TiO2(100) (P42/mnm) with a hexagonal V2AlC(0001) overlayer by ML-r²SCAN+rVV10 (remark: this method failed a lab check) => ideal work of separation 2.9 J/m2
Zn17HfCa [R3m] by ML-r2SCAN => predicted band-gap energy 0.0 eV
interface between Cu(001) and TiO2(001) (anatase type) by ML-r²SCAN+rVV10 (remark: this method failed a lab check) => ideal work of separation 1.2 J/m2
Ca10VO24Sb5F2 [Pm], neutral O vacancy, under oxygen-rich conditions by ML-r2SCAN => E_f 2.9 eV
RuPd4Bi4Be3Zr3 [I-42m] by ML-r2SCAN => predicted band-gap energy 0.3 eV
W11Ge5(10-1) slab [Pm] by ML-RPBE => N adsorption energy (RPBE) -1.2 eV
VAl2O4 [P-3m1] by ML-r2SCAN => shear modulus μ 65 GPa
SrCaMn2O6 [P1] by ML-HSE06 => predicted band-gap energy 2.3 eV
Li2PbGeS3 [R3m], neutral S vacancy, S-rich by ML-r²SCAN+rVV10 => E_f 2.7 eV
GaScEr2Te2Se4 [P-6] by ML-r2SCAN (remark: without LO-TO splitting) => highest phonon wavenumber at q = 0 (without LO–TO splitting) 273 cm^-1
AtNbO5 [P-1] by ML-r2SCAN => predicted band-gap energy 2.3 eV
interface of In0.125Ga0.875As0.5625P0.4375 with Al0.6875Ga0.3125As0.75Sb0.25, pseudomorphic on GaAs(001) by ML-HSE06 + SOC (remark: this method failed a lab check) => band offset CBM(second layer) − CBM(first layer) 0.1 eV
Li2Fe4Co13 [R3m], neutral Co vacancy, Co-rich by ML-r2SCAN => E_f 1.3 eV
interface between Bi(0001) and Sr-terminated orthorhombic perovskite-structured SrZrO3(010) by ML-r²SCAN+rVV10 (remark: this method failed a lab check) => ideal work of separation 0.4 J/m2
a-La0.23Lu0.19Sb0.3Te0.28 by ML-r²SCAN+rVV10 (remark: a learned potential made the glass) => tensile modulus 46 GPa
Sc8InGaRh4Au2 [P1] by ML-r2SCAN => incompressibility 115 GPa